Machine-learning estimates, not calculations

{"compound": "P21212 As2SO6(001) with a P63mc PbI2(0001) overlayer", "method": "surrogate r2SCAN+rVV10", "W_sep [J/m2]": 0.16}
{"compound": "P63/mmc Nb2GaC(0001) with a P6/mmm TiB2(10-11) overlayer", "method": "surrogate r2SCAN+rVV10", "W_sep [J/m2]": 4.79}
{"compound": "Pm-3m SrMg(111) with a P-3m1 NiTe2(0001) overlayer", "method": "surrogate r2SCAN+rVV10", "W_sep [J/m2]": 1.72}
{"compound": "Fm-3m LiF(100) with a Fm-3m Co2MnSi(111) overlayer", "method": "surrogate r2SCAN+rVV10", "remark": "this method failed a lab check: work of separation", "W_sep [J/m2]": 0.45}
{"compound": "F-43m CuBr(110) with a Fddd Ag2SO4(011) overlayer", "method": "surrogate r2SCAN+rVV10", "W_sep [J/m2]": 0.55}
{"compound": "P41212 SiO2(001) with a P-3m1 MgI2(0001) overlayer", "method": "surrogate r2SCAN+rVV10", "W_sep [J/m2]": 0.29}
{"compound": "Fm-3m NaH(100) with an I-42d CdSiAs2(101) overlayer", "method": "surrogate r2SCAN+rVV10", "W_sep [J/m2]": 0.3}
{"compound": "Cmc21 K2S3(010) on Pm-3m TlCl(100)", "method": "surrogate r2SCAN+rVV10", "W_sep [J/m2]": 0.54}
{"compound": "P-1 In4Sn3O12(001) with a R-3m BaSiF6(11-20) overlayer", "method": "surrogate r2SCAN+rVV10", "W_sep [J/m2]": 0.41}
{"compound": "I41/a BaWO4(001) with a Pm-3m MgAg(110) overlayer", "method": "surrogate r2SCAN+rVV10", "remark": "this method failed a lab check: work of separation", "W_sep [J/m2]": 0.7}
{"compound": "film of Sn(100) on NbB(111)", "method": "surrogate r2SCAN+rVV10", "remark": "this method has passed no lab check, and failed one on pairs that react", "W_sep [J/m2]": 2.38}
{"compound": "Pm-3m VTc(100) on Fd-3m LuIr2(111)", "method": "surrogate r2SCAN+rVV10", "W_sep [J/m2]": 5.19}
{"compound": "Cmcm VB(010) with a Fd-3m LaNi2(100) overlayer", "method": "surrogate r2SCAN+rVV10", "W_sep [J/m2]": 4.02}
{"compound": "Fm-3m K2S(111) on Fdd2 Ag2O3(010)", "method": "surrogate r2SCAN+rVV10", "W_sep [J/m2]": 1.15}
{"compound": "P-4m2 AlInAs2(100) [zincblende (110)] with a P4/mbm Mo3B2(201) overlayer", "method": "surrogate r2SCAN+rVV10", "remark": "this method failed a lab check: work of separation", "W_sep [J/m2]": 2.2}
{"compound": "Fm-3m Co2MnSi(111) with a Fm-3m Al(100) overlayer", "method": "surrogate r2SCAN+rVV10", "W_sep [J/m2]": 4.3}
{"compound": "Pm-3m AuZn(100) with a Pnma Co2Si(100) overlayer", "method": "surrogate r2SCAN+rVV10", "W_sep [J/m2]": 3.7}
{"compound": "film of Ir(001) on YF3(001)", "method": "surrogate r2SCAN+rVV10", "remark": "this method failed a lab check: a work of adhesion's change between two substrates", "W_sep [J/m2]": 0.89}
{"compound": "Im-3m Ta(100) with a P4/nmm InBi(001) overlayer", "method": "surrogate r2SCAN+rVV10", "W_sep [J/m2]": 2.56}
{"compound": "Pnnm NiSb2(010) with a Fm-3m NdTe(100) overlayer", "method": "surrogate r2SCAN+rVV10", "W_sep [J/m2]": 1.13}
{"compound": "Fm-3m La(100) with an I4/mcm Co2B(211) overlayer", "method": "surrogate r2SCAN+rVV10", "W_sep [J/m2]": 3.78}
{"compound": "P63/mmc AuSn(10-11) on P4/nmm SrHCl(001)", "method": "surrogate r2SCAN+rVV10", "remark": "this method failed a lab check: work of separation", "W_sep [J/m2]": 0.35}
{"compound": "Pt(001) on MgAl2O4(001) (spinel structure)", "method": "surrogate r2SCAN+rVV10", "remark": "this method failed a lab check: a work of adhesion's change between two substrates", "W_sep [J/m2]": 1.13}
{"compound": "Pmc21 AlInN2(100) [wurtzite (11-20)] with a Fm-3m Pd(100) overlayer", "method": "surrogate r2SCAN+rVV10", "remark": "this method failed a lab check: work of separation", "W_sep [J/m2]": 2.55}
{"compound": "P-4m2 InGaP2(100) [zincblende (110)] with a Cmcm YSi(001) overlayer", "method": "surrogate r2SCAN+rVV10", "remark": "this method failed a lab check: work of separation", "W_sep [J/m2]": 1.32}
{"compound": "P42/mnm TaO2(100) on P312 SrGeTeO6(0001)", "method": "surrogate r2SCAN+rVV10", "remark": "this method failed a lab check: work of separation", "W_sep [J/m2]": 0.56}
{"compound": "I41md NbP(103) with a Fm-3m NdTe(100) overlayer", "method": "surrogate r2SCAN+rVV10", "W_sep [J/m2]": 1.5}
{"compound": "Pm-3m HoTl(110) with a P213 PdGa(100) overlayer", "method": "surrogate r2SCAN+rVV10", "W_sep [J/m2]": 2.28}
{"compound": "P4/mbm V3B2(100) on Fm-3m GeTe(100)", "method": "surrogate r2SCAN+rVV10", "remark": "this method failed a lab check: work of separation", "W_sep [J/m2]": 3.53}
{"compound": "Im-3m Mo(100) with a P42/mnm IrO2(101) overlayer", "method": "surrogate r2SCAN+rVV10", "W_sep [J/m2]": 4.59}
{"compound": "Li(110) on Ti-ended TiB2(0001) (aluminium diboride structure)", "method": "surrogate r2SCAN+rVV10", "remark": "this method has passed no lab check, and failed one on pairs that react", "W_sep [J/m2]": 2.23}
{"compound": "film of Tl(0001) on Ta-terminated tungsten carbide-type TaN(0001)", "method": "surrogate r2SCAN+rVV10", "remark": "this method has passed no lab check, and failed one on pairs that react", "W_sep [J/m2]": 2.47}